Neither calculated nor measured, every value below is a machine-learned model's estimate of what the named method would find. Some random noise has been added.

Property: binding energy of the added interstitial; system: an extra C atom between lattice sites attached to the Zn2V complex in Ge (Fd-3m) (remark: all defects neutral); surrogate HSE06 value: 4.2 eV.
For a pair of adjacent defects in Ge (Fd-3m) comprising substitutional O on the Ge site and the vanadium interstitial, the binding energy (separated minus paired, all defects neutral) expected from surrogate HSE06 is 3.5 eV.
Evaluating the neutral-state binding energy for substitutional W on the Ge site in the first coordination shell of the C_Si substitutional defect in SiGe (F-43m) with surrogate HSE06 gives about 0.8 eV.
With surrogate HSE06, the interstitial trapping energy for B at an interstitial site trapped by a dopant-vacancy complex of composition Sb3V in Ge (Fd-3m) (remark: all defects neutral) is 3.5 eV.
The surrogate HSE06 number for the binding energy (energy released when two neutral defects form a neutral pair) of Se occupying one Si site immediately neighbouring Fe on the Si sublattice in SiGe (F-43m) is 2.1 eV.
Going by surrogate HSE06, the pair binding strength (energy by which the neutral pair lies below its separate neutral constituents) for SiGe (F-43m) with H occupying one Si site sitting right next to As on the Ge sublattice should be about 1.54 eV.
With exchange and correlation described by surrogate HSE06, the interstitial binding energy (relative to the existing neutral cluster and a distant neutral interstitial, positive if bound) for the defect in Si (Fd-3m) made by adding one N atom in an interstitial position to a single Al4V defect is about 5.11 eV.
The neutral binding energy (referenced to the two isolated neutral defects, positive if pairing is favoured) that surrogate HSE06 assigns to a defect pair in SiGe with Hf substituting for Ge next to an interstitial Al atom is about 3.27 eV.
The surrogate HSE06 prediction for the defect binding energy (pair and separate parts all uncharged, positive means bound) of a single Ba atom replacing Si paired with the B_Si substitutional defect at nearest-neighbour distance in Si (Fd-3m) is 1.0 eV.
Result for the dopant-decorated vacancy In3CV in germanium, surrogate HSE06 level, cluster binding energy (isolated neutral vacancy and dopants minus the neutral cluster): 2.5 eV.
If surrogate HSE06 is used for a single Sb2InV defect in Si (Fd-3m), the resulting total binding energy (neutral cluster relative to all its separate neutral parts, positive if bound) is 5.0 eV.
Based on surrogate HSE06, the attachment energy (one extra neutral interstitial joining a neutral cluster, positive if bound) for a vacant site bordered by one C in substitutional positions in Ge (Fd-3m) with a single Cu interstitial attached is estimated at about 4.2 eV.
When a monovacancy with two Se substituted in its first shell in germanium after capturing the Mo interstitial is treated with surrogate HSE06, the attachment energy (one extra neutral interstitial joining a neutral cluster, positive if bound) is 2.0 eV.
System: an interstitial Ta atom adjacent to the S_i defect in SiGe, ordered as zinc blende (the real alloy is random); functional: surrogate HSE06; neutral-state binding energy: 0.68 eV.
The neutral complex binding energy that surrogate HSE06 assigns to a pair of adjacent defects in SiGe (F-43m) comprising one Zr atom in an interstitial position and Zr substituting for Ge is 1.5 eV.
If surrogate HSE06 is used for Te at a site normally held by Ge paired with the Mo-on-Ge substitution at nearest-neighbour distance in Ge (remark: all defects neutral), the resulting pair binding energy is 1.85 eV.
For a single Mg atom replacing Ge and the Mn_i defect in adjacent positions in the SiGe, ordered as zinc blende (the real alloy is random) lattice, the neutral binding energy (referenced to the two isolated neutral defects, positive if pairing is favoured) at the surrogate HSE06 level of theory is about 2.3 eV.
